Machine-learning estimates, not calculations

Cu(111) on Ta2Si(112) by ML-estimated r2SCAN+rVV10 (remark: this method has passed no lab check, and failed one on pairs that react) -> interfacial cleavage energy 3.5 J/m^2